Surrogate-model predictions

When the Hf_Ga-O_N pair in wurtzite GaN is calculated with estimated HSE06 (remark: shallow levels aren't counted), the ε(+2/0) referenced to the valence band edge is 3.06 eV. When a Re_Zr substitution next to an O_i interstitial in m-ZrO2 is calculated with ML-predicted HSE06, the binding energy of the pair in charge state -4 is -0.56 eV. We ran ML-estimated r2SCAN on N migration by the interstitial mechanism in SiO2 [P3221] (α-quartz, charge 0) and found that its kinetic barrier to long-range diffusion is 1.3 eV. When a nearest-neighbor pair of a Na_i interstitial and a K_i interstitial in zinc-blende GaP [F-43m] is calculated with ML-estimated HSE06, the pair binding energy for a Fermi level at the conduction band's bottom is -0.1 eV. When a complex of interstitial Cu and the N-on-As substitution at nearest-neighbour separation in zinc-blende GaAs is calculated with ML-HSE06, the binding energy evaluated at the conduction band's bottom is 0.61 eV. We ran ML-predicted HSE06 on one Zr atom in place of a host Si atom and an interstitial N atom side by side in hafnon, HfSiO4 and found that its charge-conserving binding energy for Zr_Si(0) + N_i(0) → Zr_Si–N_i(0) is 0.48 eV. When the Be_Al-Ta_Al pair in α-Al2O3 is calculated with ML-estimated HSE06 (remark: shallow levels aren't counted), the transition level above valence band (-1/-2) is 7.72 eV. When Nb on In moving with a neighbouring V_In, q = -1 in bixbyite In2O3 is calculated with surrogate r2SCAN, the migration barrier is 3.18 eV. When Li on Ge's site next to Si on Ge's site in rutile GeO2 is calculated with estimated HSE06, the binding energy (positive if they attract) (Li_Ge(0) + Si_Ge(0) → Li_Ge–Si_Ge(0)) is 0.44 eV. We ran ML-HSE06 on Be on the Zn sublattice and the S-on-O substitution on neighbouring sites in wurtzite ZnO [P63mc] and found that its Fermi-level-dependent binding energy at the valence band's top is 0.86 eV. When Te in place of one Si atom beside a N atom occupying a C site in 4H-SiC is calculated with surrogate HSE06, the defect-pair binding energy for N_C(+1) + Te_Si(+2) → N_C–Te_Si(+3) is -1.49 eV. We ran ML-HSE06 on a B_Si substitution next to substitutional beryllium on the silicon sublattice in SiGe, ordered as zinc blende (the real alloy is random) and found that its binding energy for B_Si(-1) + Be_Si(-2) → B_Si–Be_Si(-3) is -0.69 eV. When one Fe atom in an interstitial position next to the S-on-O substitution in tetragonal SrTiO3 is calculated with ML-HSE06, the binding energy of the pair in charge state +4 is 0.21 eV. We ran ML-estimated r2SCAN on Mn on Ga moving with a neighbouring V_Ga in charge state -2 in Ga2O3 [C2/m] (β-phase) and found that its migration enthalpy is 2.36 eV. When the 1NN complex of a single Al atom replacing Zn with a single Cl interstitial in ZnTe [F-43m] is calculated with ML-HSE06, the energy lowering upon pairing, Al_Zn(+1) + Cl_i(+1) → Al_Zn–Cl_i(+2) is -0.11 eV. We ran ML-HSE06 on a single Pd atom replacing Si next to the Si monovacancy in diamond cubic Si [Fd-3m] (remark: shallow levels aren't counted) and found that its ε(-1/-2) referenced to the valence band edge is 0.82 eV.